Neural-network predictions for materials that may not exist (not simulated directly)

Formula	Symmetry	Method	Predicted energy gap [eV]
monoclinic W23Ir48Sn	Pm	ML-r2SCAN	0.00